Machine-learning estimates, not calculations

At the ML-predicted r2SCAN+rVV10 level, gallium nitride (110) (F-43m) covered by zinc hexafluorostannate (01-12) (R-3) shows a separation work of 0.85 J/m2.
According to ML-predicted r2SCAN+rVV10, Pm-3m MgPd(111) on Fm-3m NbN(100) has a separation work of 1.9 J/m2.
At the ML-predicted r2SCAN+rVV10 level, Ca3BN3(110) (P4/mmm) covered by Nb3Te(100) (Pm-3n) (remark: this method failed a lab check: work of separation) shows a separation work of 2.15 J/m2.
At the ML-predicted r2SCAN+rVV10 level, neodymium aluminate (10-11) (R-3c) covered by calcium fluoride (110) (Fm-3m) shows a separation work of 1.14 J/m2.
At the ML-predicted r2SCAN+rVV10 level, PdHg(111) (P4/mmm) covered by calcium(111) (Fm-3m) shows a separation work of 2.56 J/m2.
According to ML-predicted r2SCAN+rVV10, rhodium(110) (Fm-3m) covered by Cu2SnTe3(101) (Imm2) has a separation work of 3.02 J/m2.
At the ML-predicted r2SCAN+rVV10 level, beryllium(0001) (P63/mmc) covered by niobium nitride (100) (Fm-3m) shows a separation work of 2.12 J/m2.
According to ML-predicted r2SCAN+rVV10, R-3c IrF3(01-12) on I-42m Ag2BaGeS4(110) has a separation work of 1.56 J/m2.
At the ML-predicted r2SCAN+rVV10 level, R-3m LiPb(10-11) on Pm-3n V3Ge(100) shows a separation work of 2.1 J/m2.
According to ML-predicted r2SCAN+rVV10, silicon carbide (110) (F-43m) covered by hafnium(0001) (P63/mmc) (remark: this method failed a lab check: work of separation) has a separation work of 4.69 J/m2.
At the ML-predicted r2SCAN+rVV10 level, titanium diboride (0001) (P6/mmm) covered by Ti3O(10-10) (P-31c) shows a separation work of 5.32 J/m2.
At the ML-predicted r2SCAN+rVV10 level, cadmium(0001) (P63/mmc) covered by thorium mononitride (111) (Fm-3m) shows a separation work of 1.95 J/m2.
At the ML-predicted r2SCAN+rVV10 level, dihafnium sulfide (0001) (P63/mmc) covered by Pt2B(10-10) (P63/mmc) shows a separation work of 5.24 J/m2.
According to ML-predicted r2SCAN+rVV10, P4/nmm Ta2Se(001) on Pnma SrRuO3(010) has a separation work of 0.72 J/m2.
At the ML-predicted r2SCAN+rVV10 level, cadmium diarsenide (100) (I4122) covered by barium disilicate (100) (Pnma) shows a separation work of 0.88 J/m2.
At the ML-predicted r2SCAN+rVV10 level, HoRh(110) (Pm-3m) covered by tin(101) (I41/amd) shows a separation work of 2.25 J/m2.
At the ML-predicted r2SCAN+rVV10 level, copper(I) chloride (110) (F-43m) covered by VRh3(110) (Pm-3m) (remark: this method failed a lab check: work of separation) shows a separation work of 2.45 J/m2.
According to ML-predicted r2SCAN+rVV10, aluminum phosphide (110) (F-43m) covered by LaCuO3(11-20) (R-3c) (remark: this method failed a lab check: work of separation) has a separation work of 3.2 J/m2.
According to ML-predicted r2SCAN+rVV10, silver(110) (Fm-3m) covered by Fe3Al2Si4(010) (Cmcm) has a separation work of 2.25 J/m2.
At the ML-predicted r2SCAN+rVV10 level, Cu3Al(100) (Pmmn) covered by Nb5N6(0001) (P63/mcm) shows a separation work of 2.39 J/m2.
At the ML-predicted r2SCAN+rVV10 level, TlErS2(0001) (R-3m) covered by silicon(111) (Fd-3m) shows a separation work of 0.67 J/m2.
At the ML-predicted r2SCAN+rVV10 level, Ti2AlC(0001) (P63/mmc) covered by nickel diantimonide (101) (Pnnm) shows a separation work of 3.22 J/m2.
At the ML-predicted r2SCAN+rVV10 level, platinum(001)/osmium diboride (210) (ruthenium diboride structure) (remark: this method has passed no lab check, and failed one on pairs that react) shows an ideal work of separation (W_sep) of 4.09 J/m2.
According to ML-predicted r2SCAN+rVV10, Ti3InN(100) (Pm-3m) covered by lead(111) (Fm-3m) has a separation work of 1.91 J/m2.
According to ML-predicted r2SCAN+rVV10, zinc oxide (11-20) (P63mc) covered by tungsten carbide (10-11) (P-6m2) (remark: this method failed a lab check: work of separation) has a separation work of 3.07 J/m2.
According to ML-predicted r2SCAN+rVV10, Pbcn V2C(010) on P213 PtAl(110) has a separation work of 3.85 J/m2.
At the ML-predicted r2SCAN+rVV10 level, barium stannate (100) (Pm-3m) covered by cobalt(111) (Fm-3m) (remark: this method failed a lab check: work of separation) shows a separation work of 1.81 J/m2.
According to ML-predicted r2SCAN+rVV10, aluminum(001)/tantalum carbide (110) (rock salt structure) (remark: this method has passed no lab check, and failed one on pairs that react) has an ideal work of separation (W_sep) of 3.51 J/m2.
According to ML-predicted r2SCAN+rVV10, antimony telluride (0001) (R-3m) covered by PtCoO2(01-12) (R-3m) (remark: this method failed a lab check: work of separation) has a separation work of 0.67 J/m2.
At the ML-predicted r2SCAN+rVV10 level, Pm-3m HfIr3(111) on P-4m2 Ga2AsP(100) [zincblende (110)] (remark: this method failed a lab check: work of separation) shows a separation work of 2.91 J/m2.
At the ML-predicted r2SCAN+rVV10 level, vanadium monoboride (010) (Cmcm) covered by beryllium(0001) (P63/mmc) shows a separation work of 4.97 J/m2.
According to ML-predicted r2SCAN+rVV10, R-3m B(01-12) on Pnma PbBr2(100) has a separation work of 1.52 J/m2.